Surrogate-model predictions

Calculations on an α-MoGe2 (001)/tetragonal TiSb2 (101) stack with ML-r2SCAN+rVV10 yield a work of separation of 2.3 J/m².
With ML-r2SCAN+rVV10, we obtain for I4/mmm Pt2Si(100) on Fd-3m ZrW2(100) a work of separation of 4.6 J/m².
Calculations on a hexagonal Ti (10-10)/rhombohedral KDyS2 (10-11) stack with ML-r2SCAN+rVV10 (remark: this method failed a lab check: work of separation) yield a work of separation of 1.5 J/m².
With ML-r2SCAN+rVV10, we obtain for Cu(001) on Sn-ended CaSnO3(010) (orthorhombic perovskite structure) (remark: this method failed a lab check: a work of adhesion's change between two substrates) a work of separation of 1.7 J/m².
With ML-r2SCAN+rVV10, we obtain for a cubic Cu3Au (100)/hcp Os (10-11) stack a work of separation of 4.9 J/m².
With ML-r2SCAN+rVV10, we obtain for R32 Ni3Se2(01-12) on Pnma SrZrO3(001) (remark: this method failed a lab check: work of separation) a work of separation of 0.9 J/m².
With ML-r2SCAN+rVV10, we obtain for a rhombohedral PdCoO2 (01-12)/α-Pt2Si (100) stack a work of separation of 2 J/m².
Calculations on C2 Ni5Ge3(110) on Pnma Co2Si(100) with ML-r2SCAN+rVV10 yield a work of separation of 4.4 J/m².
Calculations on a FeB-type ZrGe (110)/tetragonal BaO2 (001) stack with ML-r2SCAN+rVV10 (remark: this method failed a lab check: work of separation) yield a work of separation of 1.1 J/m².
Calculations on a cubic CoSi (110)/cubic NbRuSb (110) stack with ML-r2SCAN+rVV10 (remark: this method failed a lab check: work of separation) yield a work of separation of 3.7 J/m².
Calculations on an A15 Nb3Te (111)/cubic CaF2 (111) stack with ML-r2SCAN+rVV10 (remark: this method failed a lab check: work of separation) yield a work of separation of 0.9 J/m².
Calculations on a hexagonal VB2 (10-11)/orthorhombic MoO3 (100) stack with ML-r2SCAN+rVV10 (remark: this method failed a lab check: work of separation) yield a work of separation of 1.1 J/m².
Calculations on a cubic SrHg (110)/monoclinic Pt3Si (11-1) stack with ML-r2SCAN+rVV10 yield a work of separation of 2.6 J/m².
With ML-r2SCAN+rVV10, we obtain for a hexagonal C (0001)/AuCu3-type TmIn3 (100) stack a work of separation of 0.8 J/m².
Calculations on an orthorhombic Rb2ZnCl4 (001)/orthorhombic PbO (100) stack with ML-r2SCAN+rVV10 yield a work of separation of 0.2 J/m².
With ML-r2SCAN+rVV10, we obtain for a 1T-PtTe2 (0001)/orthorhombic Cu2SnTe3 (010) stack a work of separation of 0.3 J/m².
Calculations on Mo2N (001) (anti-anatase type) covered by Pd (001) with ML-r2SCAN+rVV10 (remark: this method has passed no lab check, and failed one on pairs that react) yield a work of separation of 3.7 J/m².
Calculations on a tetragonal Cu2S (101)/cubic CdTe (110) stack with ML-r2SCAN+rVV10 yield a work of separation of 0.4 J/m².
Calculations on a cubic LuPd (110)/cubic SrPd2 (111) stack with ML-r2SCAN+rVV10 yield a work of separation of 2.2 J/m².
Calculations on a L12 VRh3 (100)/orthorhombic Ru4Si3 (001) stack with ML-r2SCAN+rVV10 yield a work of separation of 5 J/m².
With ML-r2SCAN+rVV10, we obtain for P63/mmc Cr2AlC(10-10) on P6/mmm YGa2(10-11) a work of separation of 2 J/m².
With ML-r2SCAN+rVV10, we obtain for a hexagonal LiO (0001)/tetragonal InPS4 (100) stack a work of separation of 0.4 J/m².
Calculations on WC-terminated W2C (110) (ζ-Fe2N type) covered by Ni (001) with ML-r2SCAN+rVV10 (remark: this method has passed no lab check, and failed one on pairs that react) yield a work of separation of 4.4 J/m².
Calculations on a tetragonal WSi2 (001)/bcc Nb (110) stack with ML-r2SCAN+rVV10 yield a work of separation of 4.6 J/m².